Estimates from a network trained on simulations for possibly hypothetical materials (not calculations):

We ran ML-r2SCAN+rVV10 on an I4/m Ga$_{2}$Te$_{5}$ (101)/P6$_{3}$/mmc MoSe$_{2}$ (0001) junction (remark: this method failed a lab check) and found that its work of separation is 0.26 J/m².

We ran ML-r2SCAN+rVV10 on a Pm$\bar{3}$m Rb$_{3}$AuO (110)/Fm$\bar{3}$m KCl (100) junction, fit 2 (remark: this method failed a lab check) and found that its work of separation is 0.23 J/m².

We ran ML-r2SCAN+rVV10 on a C2/m As$_{2}$Te$_{3}$ (201)/I4$_{1}$/a CaMoO$_{4}$ (001) junction (remark: this method failed a lab check) and found that its work of separation is 0.25 J/m².

We ran ML-r2SCAN+rVV10 on Imma MgB7(001) on Ia-3 In2O3(110) (remark: this method failed a lab check) and found that its work of separation is 2.87 J/m².

We ran ML-r2SCAN+rVV10 on a P6$_{3}$/mmc Ti$_{2}$AlN (0001)/P$\bar{3}$m1 Nd$_{2}$O$_{2}$Se (0001) junction (remark: this method failed a lab check) and found that its work of separation is 2.32 J/m².

We ran ML-r2SCAN+rVV10 on a Fm$\bar{3}$m Pt (100)/F$\bar{4}$3m LiAlSi (110) junction (remark: this method failed a lab check) and found that its work of separation is 4.38 J/m².

We ran ML-r2SCAN+rVV10 on a Fm$\bar{3}$m Ni (110)/R$\bar{3}$m Bi$_{4}$Te$_{3}$ (10$\bar{1}$1) junction (remark: this method failed a lab check) and found that its work of separation is 2.55 J/m².

We ran ML-r2SCAN+rVV10 on a R$\bar{3}$c Al$_{2}$O$_{3}$ (01$\bar{1}$2)/F$\bar{4}$3m GaP (110) junction (remark: this method failed a lab check) and found that its work of separation is 0.72 J/m².

We ran ML-r2SCAN+rVV10 on a P6$_{3}$/mmc Re (0001)/P$\bar{3}$m1 Cs$_{2}$PtC$_{2}$ (10$\bar{1}$0) junction (remark: this method failed a lab check) and found that its work of separation is 0.56 J/m².

We ran ML-r2SCAN+rVV10 on a P6/mmm NbB$_{2}$ (10$\bar{1}$1)/Pm$\bar{3}$m PdCu$_{3}$ (100) junction (remark: this method failed a lab check) and found that its work of separation is 3.34 J/m².

When a Pm$\bar{3}$m HfIr$_{3}$ (110)/F$\bar{4}$3m CdSe (110) junction is calculated with ML-r2SCAN+rVV10 (remark: this method failed a lab check), the work of separation is 2.31 J/m².

When a Cmcm ZrSi$_{2}$ (021)/P4/mbm KAlF$_{4}$ (001) junction is calculated with ML-r2SCAN+rVV10 (remark: this method failed a lab check), the work of separation is 0.15 J/m².

We ran ML-r2SCAN+rVV10 on a Cmcm Zr$_{3}$AlN (001)/F$\bar{4}$3m ZnS (100) junction (remark: this method failed a lab check) and found that its work of separation is 2.33 J/m².

When a Fd$\bar{3}$m NdMg$_{2}$ (111)/Fm$\bar{3}$m SrS (100) junction is calculated with ML-r2SCAN+rVV10 (remark: this method failed a lab check), the work of separation is 0.74 J/m².

When Cmcm ZrSi(010) on I-42m Cu2ZnGeS4(001) is calculated with ML-r2SCAN+rVV10 (remark: this method failed a lab check), the work of separation is 1.26 J/m².

We ran ML-r2SCAN+rVV10 on a R$\bar{3}$ Mo$_{3}$Te$_{4}$ (10$\bar{1}$1)/Pnma SnSe (100) junction, fit 2 (remark: this method failed a lab check) and found that its work of separation is 0.39 J/m².

We ran ML-r2SCAN+rVV10 on Fm-3m LaP(100) on P63/mmc InGaO3(11-20) (remark: this method failed a lab check) and found that its work of separation is 1.47 J/m².

We ran ML-r2SCAN+rVV10 on a Fm$\bar{3}$m Rb$_{2}$S (110)/Pm$\bar{3}$m LaAlO$_{3}$ (110) junction (remark: this method failed a lab check) and found that its work of separation is 0.78 J/m².

When Fm-3m CaF2(111) on Fm-3m CrN(100) is calculated with ML-r2SCAN+rVV10 (remark: this method failed a lab check), the work of separation is 0.84 J/m².

When a P4/nmm PaAs$_{2}$ (001)/Cmc2$_{1}$ Mg$_{2}$PN$_{3}$ (100) junction is calculated with ML-r2SCAN+rVV10 (remark: this method failed a lab check), the work of separation is 0.77 J/m².

When a Cmcm Zr$_{3}$AlN (001)/P2$_{1}$/c As$_{2}$Se$_{3}$ (010) junction is calculated with ML-r2SCAN+rVV10 (remark: this method failed a lab check), the work of separation is 2.61 J/m².

We ran ML-r2SCAN+rVV10 on a Pm$\bar{3}$m NiAl (110)/P2$_{1}$2$_{1}$2$_{1}$ Ag$_{2}$SiO$_{3}$ (001) junction (remark: this method failed a lab check) and found that its work of separation is 2.21 J/m².

We ran ML-r2SCAN+rVV10 on a Fm$\bar{3}$m KH (100)/F$\bar{4}$3m InSb (100) junction (remark: this method failed a lab check) and found that its work of separation is 0.57 J/m².

We ran ML-r2SCAN+rVV10 on a P4mm BaTiO$_{3}$ (100)/Fm$\bar{3}$m PbF$_{2}$ (110) junction (remark: this method failed a lab check) and found that its work of separation is 1.15 J/m².

We ran ML-r2SCAN+rVV10 on an I4/mcm SrS$_{2}$ (100)/R$\bar{3}$m Ba$_{3}$V$_{2}$O$_{8}$ (01$\bar{1}$2) junction (remark: this method failed a lab check) and found that its work of separation is 0.94 J/m².

When an I4$_{1}$/amd LuPO$_{4}$ (100)/Fm$\bar{3}$m LaSb (100) junction is calculated with ML-r2SCAN+rVV10 (remark: this method failed a lab check), the work of separation is 0.80 J/m².

We ran ML-r2SCAN+rVV10 on a Pm$\bar{3}$m NiAl (110)/Fm$\bar{3}$m PbSe (111) junction (remark: this method failed a lab check) and found that its work of separation is 0.61 J/m².

We ran ML-r2SCAN+rVV10 on a Fm$\bar{3}$m GeTe (100)/R$\bar{3}$m RbTbS$_{2}$ (10$\bar{1}$1) junction (remark: this method failed a lab check) and found that its work of separation is 0.41 J/m².

When Pmn21 Ag3PS4(110) on P3121 BeF2(10-11) is calculated with ML-r2SCAN+rVV10 (remark: this method failed a lab check), the work of separation is 0.34 J/m².

When an I$\bar{4}$ ZnIn$_{2}$Te$_{4}$ (100)/P4$_{2}$/mnm ZrO$_{2}$ (110) junction is calculated with ML-r2SCAN+rVV10 (remark: this method failed a lab check), the work of separation is 0.36 J/m².

We ran ML-r2SCAN+rVV10 on a Fm$\bar{3}$m PbS (111)/P6/mmm TaB$_{2}$ (10$\bar{1}$1) junction, fit 2 (remark: this method failed a lab check) and found that its work of separation is 0.63 J/m².

When a P4$_{2}$/nmc HfO$_{2}$ (101)/Pnma SrZnO$_{2}$ (100) junction, fit 2 is calculated with ML-r2SCAN+rVV10 (remark: this method failed a lab check), the work of separation is 1.19 J/m².